Estimates from a network trained on simulations (not simulated directly)

* cubic HfO2(111) with a cubic SrF2(111) overlayer, fit 2: ML-r2SCAN+rVV10 with HSE06 band edges valence band offset ΔE_v (positive if lower in HfO2) -2.76 eV
* P63mc BeO(0001)B on P63mc CdSe(0001)A: ML-r2SCAN+rVV10 with HSE06 band edges valence band offset ΔE_v (positive if lower in CdSe) -2.81 eV
* cubic Si(111) with a rhombohedral BiFeO3(11-20) overlayer, fit 3: ML-r2SCAN+rVV10 with HSE06 band edges valence band offset ΔE_v (positive if lower in Si) -1.96 eV
* C2/c Y2SiO5(11-1) on Fm-3m Rb2TeCl6(110): ML-r2SCAN+rVV10 with HSE06 band edges valence band offset ΔE_v (positive if lower in Rb2TeCl6) -0.32 eV
* cubic NiO(100) with a cubic NaCl(100) overlayer: ML-r2SCAN+rVV10 with HSE06 band edges valence band offset ΔE_v (positive if lower in NiO) -2.19 eV
* hexagonal BaNiO3(10-10) with a cubic ZnS(110) overlayer: ML-r2SCAN+rVV10 with HSE06 band edges valence band offset ΔE_v (positive if lower in BaNiO3) 0.86 eV
* P63/mmc WS2(0001) on R-3m Sr2NI(10-14), fit 2: ML-r2SCAN+rVV10 with HSE06 band edges valence band offset ΔE_v (positive if lower in Sr2NI) -0.60 eV
* tetragonal PdSe(001) with an orthorhombic MgSiN2(010) overlayer: ML-r2SCAN+rVV10 with HSE06 band edges valence band offset ΔE_v (positive if lower in PdSe) -1.15 eV
* R-3 Ba2BiSbO6(10-11) on Fd-3m Ge(110): ML-r2SCAN+rVV10 with HSE06 band edges valence band offset ΔE_v (positive if lower in Ge) -1.32 eV
* cubic BaSnO3(110) with a cubic BaSe(100) overlayer, fit 2: ML-r2SCAN+rVV10 with HSE06 band edges valence band offset ΔE_v (positive if lower in BaSnO3) 2.23 eV
* trigonal Ag2BaS2(0001) with a cubic C(100) overlayer: ML-r2SCAN+rVV10 with HSE06 band edges valence band offset ΔE_v (positive if lower in Ag2BaS2) -0.56 eV
* trigonal HfS2(0001) with a trigonal Te(10-10) overlayer: ML-r2SCAN+rVV10 with HSE06 band edges valence band offset ΔE_v (positive if lower in HfS2) 1.71 eV
* hexagonal MoS2(0001) with a cubic AlSb(110) overlayer: ML-r2SCAN+rVV10 with HSE06 band edges valence band offset ΔE_v (positive if lower in MoS2) 0.52 eV
* R-3 BaSnF6(01-12) on I4/mcm KN3(100): ML-r2SCAN+rVV10 with HSE06 band edges valence band offset ΔE_v (positive if lower in KN3) -4.33 eV
* Fm-3m NaI(100) on P42/nmc Zn3P2(001): ML-r2SCAN+rVV10 with HSE06 band edges valence band offset ΔE_v (positive if lower in Zn3P2) -2.79 eV
* cubic MgTe2(110) with a rhombohedral Th3N4(0001) overlayer: ML-r2SCAN+rVV10 with HSE06 band edges valence band offset ΔE_v (positive if lower in MgTe2) 0.00 eV
* hexagonal NaO(10-10) with an orthorhombic Bi2Al4O9(010) overlayer: ML-r2SCAN+rVV10 with HSE06 band edges valence band offset ΔE_v (positive if lower in NaO) -0.88 eV
* cubic ScNiSb(100) with a rhombohedral RbTbSe2(0001) overlayer: ML-r2SCAN+rVV10 with HSE06 band edges (remark: 4f levels left out) valence band offset ΔE_v (positive if lower in ScNiSb) -0.12 eV
* tetragonal PrOBr(001) with a GaSe(0001) (P-6m2) overlayer: ML-r2SCAN+rVV10 with HSE06 band edges (remark: 4f levels left out) valence band offset ΔE_v (positive if lower in PrOBr) 2.27 eV
* cubic SrTiO3(100) with a tetragonal MgF2(100) overlayer: ML-r2SCAN+rVV10 with HSE06 band edges valence band offset ΔE_v (positive if lower in SrTiO3) -3.29 eV
* orthorhombic Ag2SiO3(001) with a cubic NaI(100) overlayer: ML-r2SCAN+rVV10 with HSE06 band edges valence band offset ΔE_v (positive if lower in Ag2SiO3) -0.36 eV
* cubic OsSi(110) with a rhombohedral RbSmS2(10-11) overlayer: ML-r2SCAN+rVV10 with HSE06 band edges (remark: 4f levels left out) valence band offset ΔE_v (positive if lower in OsSi) -1.96 eV
* monoclinic Cu2SnS3(010) with a rhombohedral CuRhO2(10-14) overlayer: ML-r2SCAN+rVV10 with HSE06 band edges valence band offset ΔE_v (positive if lower in Cu2SnS3) -0.48 eV
* rhombohedral CdCl2(0001) with a tetragonal MgF2(101) overlayer: ML-r2SCAN+rVV10 with HSE06 band edges valence band offset ΔE_v (positive if lower in CdCl2) -1.64 eV
* trigonal SiO2(01-11) with an orthorhombic Cu2ZnSiS4(010) overlayer: ML-r2SCAN+rVV10 with HSE06 band edges valence band offset ΔE_v (positive if lower in SiO2) 3.38 eV
* Pnma Sb2S3(100) on I-4 ZnGa2S4(100), fit 2: ML-r2SCAN+rVV10 with HSE06 band edges valence band offset ΔE_v (positive if lower in ZnGa2S4) 1.44 eV
* Pm-3m KMgH3(110) on Pnma LaGaO3(001), fit 2: ML-r2SCAN+rVV10 with HSE06 band edges valence band offset ΔE_v (positive if lower in LaGaO3) 0.96 eV
* cubic Cu3TaS4(110) with an orthorhombic PdSe2(001) overlayer: ML-r2SCAN+rVV10 with HSE06 band edges valence band offset ΔE_v (positive if lower in Cu3TaS4) 0.37 eV
* hexagonal WSe2(0001) with a rhombohedral RbHoO2(10-14) overlayer: ML-r2SCAN+rVV10 with HSE06 band edges (remark: 4f levels left out) valence band offset ΔE_v (positive if lower in WSe2) -0.19 eV
* rhombohedral AlF3(10-11) with a HoO(0001) (P6_3/mmc) overlayer: ML-r2SCAN+rVV10 with HSE06 band edges (remark: 4f levels left out) valence band offset ΔE_v (positive if lower in AlF3) 6.69 eV
* orthorhombic NdGaO3(100) with a monoclinic AlGa3N4(010) [wurtzite (11-20)] overlayer: ML-r2SCAN+rVV10 with HSE06 band edges (remark: 4f levels left out) valence band offset ΔE_v (positive if lower in NdGaO3) 1.84 eV
* NaAuO2(010) (Pmmm) with a trigonal SiO2(10-10) overlayer: ML-r2SCAN+rVV10 with HSE06 band edges valence band offset ΔE_v (positive if lower in NaAuO2) -2.38 eV